# Approximate values from a learned model for materials that may not exist (not simulated directly)

Compound & Symmetry & Theory & Predicted band gap [eV] \\
\hline
BaCo3V2O8(ONa)2 & R-3m & ML-HSE06 & 3.6 \\
K2AgAs & Cmcm & ML-G0W0 with spin-orbit coupling & 2.0 \\